At the ML-r²SCAN level, monoclinic La2ZrO5 in No. 12 shows a predicted energy gap of 4.0 eV.